Estimates, from a fitted model

Columns: ML-estimated band gap [eV]; ML-estimated Debye temperature θ_D [K]; ML-estimated bulk modulus [GPa]; ML-estimated atomic volume [Å³]
Be(In15S23)2 = 2.2 246 59 23.1
NiGa2S3.96Se0.04 = 1.5 278 42 19.48
AsPbAuSe4 = 1.3 140 26 26.0
CrTlTe2 = 0.08 160 37 27.6
BGaNd4S9 = 2.6 294 69 21.8
Sr2SiS4 = 3.9 274 41 24.4
V2SbS2RuO13 = 1.9 378 50 12.75
N0.02C0.98 = 3.5 1502 240 7.32
Na1.84Ag0.16SnO3 = 3.3 431 90 12.66
MnPS0.8Se2.2 = 2.5 204 33 22.9
Ca2Hg3F10 = 5.3 254 90 13.86
GaLa25O39 = 5.5 362 120 17.17
CaW0.2Mo0.8O4 = 4.3 382 80 13.04
Y0.1Dy2.9Al0.5SiS7 = 2.6 310 74 20.8
Ag0.92Cu0.08Cl = 3.0 153 42 21.6
Ag0.25F2Na0.75 = 2.2 283 32 13.04